These calculated values have been blurred a little, so none is exact

Task: estimate the approximate HSE06 result for a complex of Mg on the Sc site and a missing O atom in bixbyite Sc2O3.
Answer: binding energy in the neutral charge state 3.7 eV

Q: What does approximate HSE06 give for Mg on C's site next to O on C's site in C (space group Fd-3m)?
A: The fixed-charge binding energy (q = -1) is 5.68 eV.

Task: estimate the approximate HSE06 result for one Mg atom in place of a host Hf atom next to Nb at a site normally held by Hf in m-HfO2.
Answer: energy released by the reaction Mg_Hf(-2) + Nb_Hf(0) → Mg_Hf–Nb_Hf(-2) -0.07 eV

Task: estimate the approximate HSE06 result for the 1NN complex of P occupying one Si site with substitutional La on the Hf site in hafnon, HfSiO4.
Answer: binding energy of the complex formed via La_Hf(-1) + P_Si(-1) → La_Hf–P_Si(-2) -0.16 eV

Q: What does approximate HSE06 give for the O vacancy paired with substitutional Si on the Hf site at nearest-neighbour distance in HfZrO4 (space group Pc) (an ordered alloy)?
A: The binding energy for Si_Hf(0) + v_O(+2) → Si_Hf–v_O(+2) is 1.76 eV.

Q: What does approximate HSE06 give for N on O's site next to Zn on Al's site in α-Al2O3?
A: The ε(0/-1) above the valence band maximum is 2.04 eV.

Task: estimate the approximate HSE06 result for the Te_Si substitutional defect directly beside C on the Si sublattice in silicon.
Answer: +1/0 ionization level above the VBM 0.53 eV

Task: estimate the approximate HSE06 result for B substituting Y and migrating via a Y vacancy with charge -3 in YOF (rhombohedral) (remark: The lowest form's or the saddle's largest moves, in the smaller cell and then in HSE06, add up to over 0.8 Å, so HSE06's value is less sure).
Answer: kinetic barrier to long-range diffusion (within the (0 0 1) plane) 3.03 eV

Q: What does approximate HSE06 give for the Mg_Si substitutional defect and Si on the C sublattice on neighbouring sites in 4H-SiC?
A: The depth of the -1/-2 level below the CBM is 0.79 eV.

Task: estimate the approximate HSE06 result for silicon in place of one gallium atom beside oxygen in place of one arsenic atom in ZB GaAs.
Answer: binding energy associated with O_As(+1) + Si_Ga(+1) → O_As–Si_Ga(+2) 0.18 eV

Task: estimate the approximate HSE06 result for S in place of one N atom next to a Ga vacancy in wurtzite GaN (space group P63mc) (remark: S_N–v_Ga can rearrange into a lower defect).
Answer: ε(-1/-2) above the valence band maximum 1.67 eV

Q: What does approximate HSE06 give for a complex of the S-on-O substitution and one Li atom in place of a host Zn atom at nearest-neighbour separation in wurtzite ZnO (space group P63mc)?
A: The thermodynamic +1/-1 level above the valence band is 0.94 eV.

Q: What does approximate r2SCAN give for migration of interstitial N in Ge (space group Fd-3m) (diamond-cubic, charge +1) (remark: The final single points moved r2SCAN's barrier by -0.13 eV, so it depends on the k-points, or on which electronic state a run finds)?
A: The energy barrier for diffusion (excluding formation) (in all three dimensions) is 0.52 eV.

Q: What does approximate HSE06 give for a single F atom replacing O directly beside Hf on the Al sublattice in rhombohedral LaAlO3?
A: The ε(+2/+1) above the valence band maximum is 5.24 eV.

Q: What does approximate HSE06 give for a vacancy on the In site beside Zn on the In site in bixbyite In2O3 (space group Ia-3) (remark: the host may rearrange around Zn_In–v_In(+1); the host may rearrange around v_In(+1))?
A: The pair binding energy (Zn_In(0) + v_In(+1) → Zn_In–v_In(+1)) is 1.65 eV.

Task: estimate the approximate HSE06 result for interstitial Ar atoms with charge 0 in BN (zinc-blende).
Answer: migration barrier (in all three dimensions) 0.76 eV

Q: What does approximate HSE06 give for the 1NN complex of a single B atom replacing Si with a single Al atom replacing Si in β-Si3N4?
A: The -1/-2 charge-state transition energy above the VBM is 2.1 eV.

Q: What does approximate HSE06 give for mobile interstitial C, q = -2 in zinc-blende AlAs?
A: The rate-limiting migration barrier (in all three dimensions) is 1.2 eV.

Task: estimate the approximate HSE06 result for the Mg_Al-Zn_Al complex in w-AlN.
Answer: -1/-2 level, VBM-referenced 2.12 eV

Task: estimate the approximate HSE06 result for the nearest-neighbour configuration of interstitial O and substitutional Zr on the La site in hexagonal La2O3 (space group P-3m1).
Answer: ε(+2/+1) − E_V 0.22 eV

Task: estimate the approximate HSE06 result for the nearest-neighbour pair of a single Nb atom replacing Zr and a single Si atom replacing Zr in monoclinic ZrO2.
Answer: +1/0 thermodynamic level (from VBM) 4.32 eV

Q: What does approximate HSE06 give for Mg substituting for Ti in the first coordination shell of substitutional Mg on the Ti site in tetragonal SrTiO3 (remark: sensitive to the host's soft mode; the perfect host can distort, which the reference lacks; the host may rearrange around Mg_Ti–Mg_Ti(-2))?
A: The -2/-4 level, VBM-referenced is 0.75 eV.

Q: What does approximate HSE06 give for the Mo monovacancy directly beside O occupying one S site in molybdenite (MoS2) (space group P63/mmc)?
A: The binding energy (positive if they attract) (O_S(0) + v_Mo(0) → O_S–v_Mo(0)) is 0.26 eV.

Q: What does approximate HSE06 give for substitutional P on the Si sublattice paired with a H atom at an interstitial site in α-quartz SiO2 (space group P3221) (remark: the host may rearrange around P_Si–H_i(-2))?
A: The fixed-charge binding energy for P_Si(-1) + H_i(-1) → P_Si–H_i(-2) is -0.05 eV.

Task: estimate the approximate HSE06 result for F on O's site next to Fe on Ga's site in β-Ga2O3 (space group C2/m).
Answer: transition level above valence band (+2/+1) 0.04 eV

Task: estimate the approximate HSE06 result for the nearest-neighbour configuration of O at a site normally held by F and a single Na atom replacing Ca in fluorite CaF2 (remark: the host may rearrange around Na_Ca–O_F(0); the host may rearrange around O_F(+1)).
Answer: charge-conserving binding energy for Na_Ca(-1) + O_F(+1) → Na_Ca–O_F(0) 1.22 eV

Task: estimate the approximate r2SCAN result for F_i in ZrN (rock-salt).
Answer: migration barrier (in all three dimensions) 1.44 eV

Q: What does approximate HSE06 give for a nearest-neighbor pair of a missing oxygen atom and nitrogen at an oxygen site in orthorhombic Si2N2O?
A: The ε(0/-1) above the valence band maximum is 2.37 eV.